Task: estimate the ML-r2SCAN result for SiMgYON glass (23.8 at.% Si, 11.9 at.% Mg, 2.7 at.% Y, 57.9 at.% O and 3.7 at.% N) (remark: a learned potential made the glass).
Answer: predicted Eg (with band tails) 4.0 eV

Task: estimate the ML-r²SCAN+rVV10 result for Pd (111) deposited on C54-type TiSi2 (010) (remark: this method failed a lab check).
Answer: interfacial cleavage energy 4.3 J/m2

Q: What does ML-r2SCAN give for the (010) surface of Cu2Se (Cmcm)?
A: The surface energy is 0.1 J/m2.

Q: What does ML-r²SCAN+rVV10 with HSE06 band edges give for the BaBiO3 (001) (C2/m)/Zn2V2O7 (110) (C2/m) heterojunction?
A: The barrier height for holes going from BaBiO3 to Zn2V2O7 is 2.4 eV.